Estimated by a model fitted to DFT

[surrogate r²SCAN+rVV10] I4/mmm ZrH2(112) on Pnma Sr2Ge(001) (remark: this method failed a lab check: work of separation): interfacial work of separation = 1.4 J m-2
[surrogate r²SCAN+rVV10] R-3m boron suboxide (0001)/I4/mmm barium peroxide (001) stack: interfacial work of separation = 2.4 J m-2
[surrogate r²SCAN+rVV10] P3221 CaIr2P2(10-10)/Pnma tin selenide (100) stack: interfacial work of separation = 1.1 J m-2
[surrogate r²SCAN+rVV10] iridium(001)/lanthanum scandate (100) stack (remark: this method failed a lab check: a work of adhesion's change between two substrates): interfacial work of separation = 2.1 J m-2